# Output of a DFT surrogate for materials that may not exist

Compound	Functional	Unrelaxed work of adhesion [J m-2]
Sn (101)/monolayer PtS2 contact	ML-r2SCAN+rVV10	0.48
monolayer ZrSe3 on Ti(0001)	ML-r2SCAN+rVV10	4.99
HfSiS/monolayer WSSe (Se side down) contact	ML-r2SCAN+rVV10	0.30
As (01-12)/monolayer SnSe2 contact	ML-r2SCAN+rVV10	0.35
Pd (110)/monolayer InSe contact	ML-r2SCAN+rVV10	1.36
RuAl (110)/monolayer MoSe2 contact	ML-r2SCAN+rVV10	1.36
Td-WTe2/monolayer PtTe2 contact	ML-r2SCAN+rVV10	0.27
Al (100)/monolayer PtSe2 contact	ML-r2SCAN+rVV10	0.62
Td-WTe2/monolayer SnO contact	ML-r2SCAN+rVV10	0.20
monolayer antimonene on Cr(110)	ML-r2SCAN+rVV10	1.81
TaN (100)/monolayer PtS2 contact	ML-r2SCAN+rVV10	2.85
W (110)/monolayer Sb2Te3 contact	ML-r2SCAN+rVV10	3.14
VSe2/monolayer PdSe2 contact	ML-r2SCAN+rVV10	0.29
Ti2CCl2/monolayer MoTe2 contact	ML-r2SCAN+rVV10	0.27
ZrSiSe/monolayer phosphorene contact	ML-r2SCAN+rVV10	0.30
monolayer Bi2Se3 on PdTe2	ML-r2SCAN+rVV10	0.30
Pt3Sn (111)/monolayer GeSe contact	ML-r2SCAN+rVV10	1.69
monolayer h-BN on MoSi2(110)	ML-r2SCAN+rVV10	0.36
Zr (0001)/monolayer ZrS2 contact	ML-r2SCAN+rVV10	3.31
monolayer PtS2 on TiS2	ML-r2SCAN+rVV10	0.26
Cu3Au (111)/monolayer antimonene contact	ML-r2SCAN+rVV10	1.13
monolayer HfSe2 on Ca2N	ML-r2SCAN+rVV10	1.83
Al (100)/monolayer MoSSe (S side down) contact	ML-r2SCAN+rVV10	0.49
CoSi2 (111)/monolayer h-BN contact	ML-r2SCAN+rVV10	0.29